Surrogate-model predictions

estimated r2SCAN+rVV10 predicts that In(101) on Na2O(111) (antifluorite structure) (remark: this method failed a lab check: a work of adhesion's change between two substrates) has a work of separation of 0.59 J/m².

estimated r2SCAN+rVV10 gives cubic LaSe(100) grown on cubic DyH2(111) a work of separation of 1.01 J/m².

estimated r2SCAN+rVV10 predicts that K(110)/orthorhombic perovskite-type LaInO3(001) (remark: this method failed a lab check: a work of adhesion's change between two substrates) has a work of separation of 1.04 J/m².

estimated r2SCAN+rVV10 predicts that Cmmm Ta5B6(010) on P6/mmm TiB2(10-11) has a work of separation of 4.64 J/m².